Estimated by a model fitted to DFT

monoclinic ZrO2 in P21/c, Mg_Zr-V_Zr pair by estimated HSE06 → defect-pair binding energy for Mg_Zr(-2) + v_Zr(-4) → Mg_Zr–v_Zr(-6) -1.08 eV
zinc-blende GaP, Hf on Ga's site next to interstitial H by ML-estimated HSE06 → association energy for Hf_Ga(+1) + H_i(-1) → Hf_Ga–H_i(0) 0.97 eV
rock-salt MgO, 1NN complex of the Fe-on-Mg substitution with the Na_Mg substitutional defect by estimated HSE06 → binding energy for E_F pinned at mid-gap 0.52 eV
wurtzite GaN, Sc at a site normally held by Ga immediately neighbouring the N interstitial by estimated HSE06 → energy lowering upon pairing, Sc_Ga(0) + N_i(+2) → Sc_Ga–N_i(+2) 0.28 eV
InGaZnO4 in P2/m, nearest-neighbour pair of Ag on the Ga sublattice and a vacancy left by a missing In atom, an ordered alloy by ML-predicted HSE06 → defect-pair binding energy for Ag_Ga(-1) + v_In(0) → Ag_Ga–v_In(-1) 0.94 eV
HfO2 in Pca21, B substituting for Hf as a nearest neighbour of a single Lu atom replacing Hf by ML-estimated HSE06 → energy gain upon B_Hf(-1) + Lu_Hf(-1) → B_Hf–Lu_Hf(-2) 0.14 eV
germanium, extra, interstitial C atom next to a Li interstitial by ML-HSE06 → binding energy (positive if they attract) (C_i(-1) + Li_i(+1) → C_i–Li_i(0)) 0.94 eV
TiO2 in I41/amd, vacancy-mediated Si diffusion, anatase, on O's site, paired with a vacancy of O, charge 0 by ML-predicted r2SCAN → migration energy 2.32 eV
AlAs in F-43m, vanadium migration by the interstitial mechanism, zinc-blende, charge 0 by surrogate DFT (r2SCAN) → migration barrier 1.49 eV
zinc-blende GaAs, F on the As site next to a Mn_Ga substitution by surrogate HSE06 → stabilization energy of the pair in F_As(+2) + Mn_Ga(-1) → F_As–Mn_Ga(+1) 1.25 eV
Hf0.5Zr0.5O2 in hafnia's polar orthorhombic form, with Hf and Zr in alternate (001) planes, Mn atom at an interstitial site beside Cu in place of one Zr atom by ML-estimated HSE06 → binding energy, neutral complex from neutral partners 6.02 eV
Ga2O3, +3 state of interstitial Mo atoms, β-phase by surrogate r2SCAN → energy barrier for diffusion (excluding formation) 1.46 eV
WC-type TaN, Ru(N) diffusing via V(N) by surrogate r2SCAN → migration energy 4.96 eV
rhombohedral LaAlO3, nearest-neighbour pair of Mg occupying one Al site and Ba at a site normally held by La by ML-estimated HSE06 → E_B (neutral) 0.42 eV
CdTe, P interstitial [+5], zinc-blende by estimated r2SCAN → long-range migration barrier 1.74 eV
hcp Ti, Ti-site C with an adjacent Ti vacancy by estimated r2SCAN → activation energy for migration 1.51 eV
α-quartz SiO2 in P3221, complex of Cu on the Si site and a Hf atom occupying a Si site by surrogate HSE06 → binding energy (positive if they attract) (Cu_Si(-2) + Hf_Si(0) → Cu_Si–Hf_Si(-2)) 0.48 eV
silicon, Au on Si's site next to interstitial Ni by estimated HSE06 → binding energy, neutral complex from neutral partners 0.64 eV
zinc-blende ZnS, C at a site normally held by Zn adjacent to Y on the Zn sublattice by ML-estimated HSE06 (remark: shallow levels aren't counted) → +3/+1 thermodynamic level (from VBM) 1.11 eV
ZnTe in F-43m, interstitial palladium diffusion, zinc-blende, charge 0 by estimated r2SCAN → migration energy 0.42 eV
4H-SiC, Mg on Si's site next to interstitial Cl by estimated HSE06 → binding energy with pair and constituents neutral 4.06 eV
ZrSiO4 in I41/amd, Br atom at an interstitial site [+3], zircon-type by surrogate HSE06 → migration barrier 1.18 eV
α-Al2O3, substitutional niobium on the aluminum sublattice next to a Li_i interstitial by ML-estimated HSE06 → defect-pair binding energy for Nb_Al(-1) + Li_i(+1) → Nb_Al–Li_i(0) 1.03 eV
wurtzite BeO in P63mc, Mg_Be-H_i pair by surrogate HSE06 → defect-pair binding energy for Mg_Be(0) + H_i(-1) → Mg_Be–H_i(-1) 0.62 eV
wurtzite AlN, one Zr atom in place of a host Al atom next to the As_N substitutional defect by estimated HSE06 → stabilization energy of the pair in As_N(+3) + Zr_Al(+1) → As_N–Zr_Al(+4) -0.91 eV
rutile SnO2, Mg-on-Sn substitution adjacent to Te on the O sublattice by surrogate HSE06 → binding energy (Fermi level at mid-gap) 2.88 eV
zinc-blende InP, B on In's site next to B on In's site by ML-estimated HSE06 → binding energy with the Fermi level at mid-gap -0.24 eV
A-type La2O3, F in place of one O atom paired with a P_O substitution by surrogate HSE06 (remark: shallow levels aren't counted) → +4/+2 level relative to the VBM 2.24 eV
β-Si3N4, nitrogen vacancy beside selenium replacing a nitrogen atom by estimated HSE06 → binding energy for all-neutral constituents 3.52 eV
quartz-type GeO2, Li on Ge's site next to interstitial Na by ML-predicted HSE06 → binding energy of the neutral pair 5.65 eV
In2O3 in Ia-3, migration of interstitial Mo, bixbyite, charge +2 by ML-predicted HSE06 → migration energy 1.62 eV
α-CaF2, Sb on Ca's site next to Y on Ca's site by surrogate HSE06 (remark: shallow levels aren't counted) → +2/0 transition level relative to the CBM (downward) 3.37 eV